Neural-network predictions for possibly hypothetical materials (not simulated directly)

ML-r2SCAN with hybrid band edges run on single-layer MoS₂ covered by a-Ti₀.₈Al₀.₂O₁.₉ (remark: a learned potential made the glass; this method failed a lab check) finished: electron injection barrier = 0.61 eV
ML-HSE run on amorphous Si96Sc4 oxynitride with 33% N (remark: a learned potential made the glass) finished: predicted Eg including tail states = 4.38 eV